Properties predicted by machine learning for materials that may not exist (not first-principles results):

ML-DFT (r2SCAN) run on amorphous silicon lanthanum titanium oxynitride (La/(Si+La+Ti) = 0.41, Ti/(Si+La+Ti) = 0.07, N/(N+O) = 0.33) (remark: a learned potential made the glass) finished: estimated electronic gap counting tail states = 2.65 eV